Surrogate-model predictions for materials that may not exist (not first-principles results).

ML-r²SCAN+rVV10 run on SnZrS3 (space group No. 62) (remark: without LO-TO splitting) finished: highest Γ-point phonon frequency = 345 cm⁻¹